Machine-learning estimates, not calculations

a rhombohedral KErTe$_2$ (10$\bar{1}$1)/cubic KCl (100) junction was studied in ML-estimated r²SCAN+rVV10, where its separation work equals 0.24 J/m^2.
Within ML-estimated r²SCAN+rVV10, a TiSi$_2$ (021) (Cmcm)/A15 Nb$_3$Te (110) junction is found to have a separation work of 4.4 J/m^2.
Within ML-estimated r²SCAN+rVV10, P4/mmm CoPt(100) on Pnma BaCeO3(001) (remark: this method failed a lab check: work of separation) is found to have a separation work of 1.86 J/m^2.
a hexagonal TiSe (10$\bar{1}$0)/bcc Cr (100) junction was studied in ML-estimated r²SCAN+rVV10, where its separation work equals 1.94 J/m^2.
Within ML-estimated r²SCAN+rVV10, Fm-3m Co2MnSn(110) on Pbcn V2C(110) is found to have a separation work of 4.26 J/m^2.
Within ML-estimated r²SCAN+rVV10, a rutile IrO$_2$ (110)/cubic LaMg$_2$ (100) junction is found to have a separation work of 4.32 J/m^2.
a trigonal SiTe$_2$ (01$\bar{1}$1)/D022 NbGa$_3$ (001) junction was studied in ML-estimated r²SCAN+rVV10, where its separation work equals 1.62 J/m^2.
Within ML-estimated r²SCAN+rVV10, a D022 NbGa$_3$ (001)/antifluorite Ir$_2$P (100) junction is found to have a separation work of 5.93 J/m^2.